Machine-learning estimates:

As₂Er₂Ni(101̄2) (P6₃/mmc, No. 194)
functional: ML-RPBE
RPBE Ead(CO): -1.85 eV

amorphous Ni₃₄Si₄₅P₂₁ (at.%)
functional: ML-r²SCAN
remark: a learned potential made the glass
formation energy relative to the pure elements: -0.12 eV/atom

NaTaO₃/Sr₀.₅Pb₀.₅Hf₀.₇₅Ti₀.₂₅O₃ interface, (001) orientation, at the in-plane lattice constant of BaSnO₃
functional: an ML model of a dielectric-dependent hybrid + spin-orbit coupling
remark: this method failed a lab check
CBO (Sr₀.₅Pb₀.₅Hf₀.₇₅Ti₀.₂₅O₃ relative to NaTaO₃): 0.57 eV

Pm-3m SrTiO3(110) on Fm-3m Xe(110)
functional: ML-r2SCAN+rVV10 with HSE06 band edges
VBO (SrTiO₃ relative to Xe): 1.19 eV

Hf3Ta3N8 (P-6), neutral N vacancy, N-rich
functional: ML-r²SCAN
ΔEf: 2.64 eV

In₀.₅₆₂₅Al₀.₁₈₇₅Ga₀.₂₅As/InₓGa₁₋ₓAs (x = 0.75) interface, (001) orientation, at the in-plane lattice constant of In₀.₉₃₇₅Al₀.₀₆₂₅As
functional: ML-HSE06 + spin-orbit coupling
remark: this method failed a lab check
VBO (In₀.₅₆₂₅Al₀.₁₈₇₅Ga₀.₂₅As relative to In₀.₇₅Ga₀.₂₅As): -0.04 eV

SrScGa4 (I-4m2)
functional: ML-r²SCAN
E_f: -0.56 eV/atom

1L-PdS₂/ZrSiSe interface
functional: ML-r2SCAN+rVV10 with HSE06 band edges
remark: this method failed a lab check
barrier height ΦBn: 0.92 eV

NaAc2TaO6 (R-3)
functional: ML-r2SCAN+U
conduction-band effective mass: 1.97 m0

amorphous Ga₂₄Ge₁₉Se₄₉S₈ (at.%)
functional: ML-r2SCAN with HSE06's shift
remark: a learned potential made the glass; this method failed a lab check
estimated Eg (Tauc): 1.39 eV

AgNbO₃/KTaₓSb₁₋ₓO₃ (x = 0.25) interface, (001) orientation, at the in-plane lattice constant of Y₀.₅Bi₀.₅ScO₃
functional: an ML model of a dielectric-dependent hybrid + spin-orbit coupling
remark: this method failed a lab check
VBO (AgNbO₃ relative to KTa₀.₂₅Sb₀.₇₅O₃): 1.17 eV

BaLa2O2 (P3m1)
functional: ML-r²SCAN
E_f: -2.35 eV/atom

FeGeO3 (P1), (-111) surface, from the bulk band edges
functional: ML-HSE06
IP: 5.79 eV

In₂SrZn₂ (I4/mmm, No. 139)
functional: ML-r²SCAN
ωp: 6.16 eV

Ba₃Br₄I₂ (I4̄3m, No. 217)
functional: ML-r2SCAN+rVV10
bulk modulus B: 26.0 GPa

AlC₂Cr₂Ta (P6₃/mmc, No. 194)
functional: ML-PBEsol
estimated VBM–CBM gap: 0.00 eV

Nb7CrFe3O26 (P-1)
functional: ML-r2SCAN+U and HSE06
ε(0): 29.3

GaN₂Sc₂V(112̄4) (P6₃/mmc, No. 194)
functional: ML-r²SCAN
vacuum work function: 3.34 eV

Sb (0001) deposited on RbSmS₂ (101̄4)
functional: ML-r2SCAN+rVV10 with HSE06 band edges
remark: this method failed a lab check; 4f levels left out
barrier height ΦBn: 1.72 eV

Ba₂MnO₇Si₂ (P4̄2₁m, No. 113)
functional: ML-r2SCAN+U
remark: without LO-TO splitting
highest-frequency Γ mode without LO–TO splitting: 990 cm⁻¹

AsIn(110) (F4̄3m, No. 216)
functional: an ML model of the study of adsorption in HSE06+D4 (starting from r2SCAN's structures)
E_ads(O) from HSE06+D4: 1.45 eV

amorphous Ge11Ga11S58Se20
functional: ML-r2SCAN+D3
remark: a learned potential made the glass
estimated electronic band gap ignoring tail states: 1.73 eV

B₃Rh₄(110) (C2/c, No. 15)
functional: an ML model of the study of adsorption in HSE06+D4 (starting from r2SCAN's structures)
E_ads(H) from HSE06+D4: -0.57 eV

BaCu₂S₃Sr (Pnma, No. 62)
functional: ML-r²SCAN
bulk modulus B: 57 GPa